compound	symmetry	functional	formation energy with SOC [eV per atom]
Y6ReAl2	#189	ML-r2SCAN+rVV10	-0.2
Ba3V2As2Rh2S14	P-3m1	ML-r2SCAN+rVV10	-1.1
Ac8ZrTe7As8	#62	ML-r²SCAN	-1.6
Rh2S2IBr	#8	ML-r2SCAN+rVV10	-0.5